ML estimates for materials that may not exist:

With ML-r2SCAN, quasi-harmonic to first order, we obtain for YTh6NbAs4C4 (C2) a r²SCAN orientation-averaged coefficient of linear thermal expansion at room temperature of 8 ppm/K.
Calculations on Ti2AlAgSe2S2 (Immm) with ML-DFT (r2SCAN) yield an orientation-averaged linear expansion coefficient α(300 K) of 15 ppm/K.
With ML-r2SCAN, quasi-harmonic to first order, we obtain for MgVN2 (I4_1/amd) a r²SCAN orientation-averaged coefficient of linear thermal expansion at room temperature of 10 ppm/K.
With ML-r2SCAN, quasi-harmonic to first order, we obtain for Ti6V2Pd3O17 (C2/m) a r²SCAN orientation-averaged coefficient of linear thermal expansion at room temperature of 6 ppm/K.
Calculations on Rh2B (I4/mcm) with ML-r2SCAN, quasi-harmonic to first order yield a r²SCAN orientation-averaged coefficient of linear thermal expansion at room temperature of 9 ppm/K.
Calculations on VBi4 (C2/c) with ML-DFT (r2SCAN) yield an orientation-averaged linear expansion coefficient α(300 K) of 16 ppm/K.
Calculations on Y6N5 (C2/m) with ML-r2SCAN, quasi-harmonic to first order yield a r²SCAN orientation-averaged coefficient of linear thermal expansion at room temperature of 8 ppm/K.
With ML-r2SCAN+rVV10, we obtain for ScAlSe3 (R3m) an orientation-averaged linear expansion coefficient α(300 K) of 9 ppm/K.
Calculations on LaCoFeAs2 (I-4m2) with ML-r2SCAN, quasi-harmonic to first order yield a r²SCAN orientation-averaged coefficient of linear thermal expansion at room temperature of 12 ppm/K.
With ML-r2SCAN, quasi-harmonic to first order, we obtain for Bi2HgSe2S2 (R-3) a r²SCAN orientation-averaged coefficient of linear thermal expansion at room temperature of 15 ppm/K.
With ML-r2SCAN, quasi-harmonic to first order, we obtain for AgIr7N16 (P1) a r²SCAN orientation-averaged coefficient of linear thermal expansion at room temperature of 6 ppm/K.
Calculations on ordered Ba1.5Sr0.5Li3AgO4 (I4_1/amd) with ML-DFT (r2SCAN) yield an orientation-averaged linear expansion coefficient α(300 K) of 16 ppm/K.
Calculations on Si3As2P (C2/m) with ML-r2SCAN+rVV10, quasi-harmonic to first order yield a r²SCAN orientation-averaged coefficient of linear thermal expansion at room temperature of 6 ppm/K.
Calculations on manganese disulfide (Pa-3) with ML-r2SCAN, quasi-harmonic to first order yield a r²SCAN orientation-averaged coefficient of linear thermal expansion at room temperature of 11 ppm/K.
Calculations on MgTi3B (Pm-3m) with ML-r2SCAN, quasi-harmonic to first order yield a r²SCAN orientation-averaged coefficient of linear thermal expansion at room temperature of 7 ppm/K.
Calculations on monoclinic samarium(III) oxide with ML-DFT (r2SCAN) yield an orientation-averaged linear expansion coefficient α(300 K) of 8 ppm/K.
Calculations on Mn20Al3B6 (Fm-3m) with ML-r2SCAN, quasi-harmonic to first order yield a r²SCAN orientation-averaged coefficient of linear thermal expansion at room temperature of 13 ppm/K.
Calculations on Rh2HgRu (Fdd2) with ML-r2SCAN, quasi-harmonic to first order yield a r²SCAN orientation-averaged coefficient of linear thermal expansion at room temperature of 11 ppm/K.
With ML-r2SCAN, quasi-harmonic to first order, we obtain for NdLu3B4O12 (P2_1/c) a r²SCAN orientation-averaged coefficient of linear thermal expansion at room temperature of 5 ppm/K.
With ML-r2SCAN, quasi-harmonic to first order, we obtain for Tm2Pd2In (P4/mbm) a r²SCAN orientation-averaged coefficient of linear thermal expansion at room temperature of 13 ppm/K.
With ML-DFT (r2SCAN), we obtain for Hf3Al4C6 (R-3m) an orientation-averaged linear expansion coefficient α(300 K) of 6 ppm/K.
Calculations on KTh2Sb3 (P-3m1) with ML-r2SCAN+rVV10, quasi-harmonic to first order yield a r²SCAN orientation-averaged coefficient of linear thermal expansion at room temperature of 12 ppm/K.
Calculations on Zr5Co3C (P4/mmm) with ML-r2SCAN, quasi-harmonic to first order yield a r²SCAN orientation-averaged coefficient of linear thermal expansion at room temperature of 7 ppm/K.
With ML-r2SCAN, quasi-harmonic to first order, we obtain for MoNi14Cu (P4/mmm) a r²SCAN orientation-averaged coefficient of linear thermal expansion at room temperature of 11 ppm/K.